| compound | symmetry | system | theory | remark | result |
|---|---|---|---|---|---|
| rhombohedral MgZrO₃ | R-3 | - | ML-r2SCAN | - | K_0 157 GPa |
| tetragonal Cu₂HgSnSe₄ | I-4 | H interstitial | an ML model of the study of a defect (r²SCAN, against HSE06's band edges) | further charges may be stable | mid-gap defect formation energy in the most favourable chemical-potential limit 1.16 eV |
| LaLuO3 | Pnma | Cu on Lu's site | ML-r²SCAN with HSE06 band edges | further charges may be stable | (0/1-) defect level above the top of the valence band 1.95 eV |
| hexagonal Sc₆NiSb₂ | P-62m | - | ML-PBEsol | - | rigidity modulus 43.2 GPa |
| rhombohedral RbAcTe₂ | R-3m | - | ML-r²SCAN+rVV10 | without LO-TO splitting | ω_max(Γ) 123 1/cm |
| LaGeF7 | P21 | - | ML-HSE06 | - | predicted band gap 8.68 eV |
| monoclinic KAgHfS₃ | P2₁/m | - | ML-HSE06 | - | ΔE_f -1.32 eV atom⁻¹ |
| YRh/aluminum antimonide (110) Schottky contact | - | - | ML-r2SCAN | - | interfacial energy -0.16 J m-2 |
| amorphous (SiO₂)₀.₆₂(ZrO₂)₀.₂(HfO₂)₀.₁₈ | - | - | ML-r²SCAN+rVV10 | a learned potential made the glass | mass density 3.93 g cm⁻³ |
| Ba3SrO4 | Cmmm | F on O's site | ML-r²SCAN with HSE06 band edges | further charges may be stable | (1+/0) defect level above the top of the valence band 3.40 eV |
| K4PaTa3O12 | Im-3m | - | ML-r2SCAN | without LO-TO splitting | ω_max(Γ) 855 1/cm |
| monoclinic Ge(SeO₃)₂ | P2₁/c | Ge self-interstitial | ML-HSE06 | further charges may be stable | (1+/0) defect level above the top of the valence band 2.98 eV |
| amorphous Si36S31Te33 | - | - | ML-r²SCAN+rVV10 | a learned potential made the glass | formation energy per atom -0.27 eV atom⁻¹ |
| MgCdTeSe | R3m | Li on Cd's site, in the growth that favours it most | ML-r²SCAN+rVV10 with HSE06 band edges | further charges may be stable | formation energy with the Fermi level at midgap 0.01 eV |
| V3Sb on GaN(10-10) | - | - | ML-r2SCAN | - | interfacial energy 1.45 J m-2 |
| orthorhombic Sr₄Ir | Cmce | - | ML-r2SCAN | - | predicted band gap 0.00 eV |
| NiSi2 on GaN(000-1) | - | - | ML-r2SCAN | - | interfacial energy 1.21 J m-2 |
| Pd2InAl | P4/mmm | - | ML-r2SCAN | - | free-carrier plasma frequency 7.43 eV |
| orthorhombic Ba₆Ni₂O₉ | Immm | (011) facet | ML-r2SCAN | - | surface energy γ 0.65 J m-2 |
| β-Al0.75In0.25GaO3/β-Al0.75Ga1.25O3 on β-Al0.75Ga1.25O3(010) | - | - | an ML model of a dielectric-dependent hybrid + SOC | this method failed a lab check | band offset CBM(β-Al₀.₇₅Ga₁.₂₅O₃) − CBM(β-Al₀.₇₅In₀.₂₅GaO₃) 0.32 eV |
| amorphous (Ga₂O₃)₀.₈₄₆(B₂O₃)₀.₀₇₇(BaO)₀.₀₇₇ | - | - | ML-r²SCAN+rVV10 | a learned potential made the glass | formation energy per atom -2.08 eV atom⁻¹ |
| Im-3m Ta(110) on Pmc21 AlGaN2(010) [wurtzite (10-10)] | - | - | ML-r²SCAN+rVV10 | this method failed a lab check | ideal work of separation (W_sep) 3.43 J m-2 |
| Pnma BaCu2S2(001) on I4/mmm Rb2CaH4(001) | - | - | ML-r²SCAN+rVV10 with HSE06 band edges | - | band offset VBM(BaCu₂S₂) − VBM(Rb₂CaH₄) 2.01 eV |
| TiCr₂/Ga₂AsSb(110) Schottky contact | - | - | ML-r2SCAN | - | interfacial energy 0.44 J m-2 |